Values estimated by a neural network for materials that may not exist (not simulated directly).

We ran ML-r²SCAN with HSE06 band edges on a Mn dopant on a Ga site in GaN [P63mc] (remark: further charges may be stable) and found that its charge-state transition level (1-/0) referenced to the VBM is 1.92 eV.
We ran ML-r²SCAN+rVV10 on an InAl2O3(001) slab [C2/m] and found that its ionisation energy is 4.45 eV.
We ran ML-r²SCAN+rVV10, averaged at 300 K on Y2Pb2O5S2 [I4/mmm] and found that its average hole effective mass is 0.78 m₀.
When amorphous germanium-antimony-tellurium (29 at.% Ge, 26 at.% Sb and 45 at.% Te) is calculated with an ML model of a learned potential, the mass per unit volume is 5.77 g/cm^3.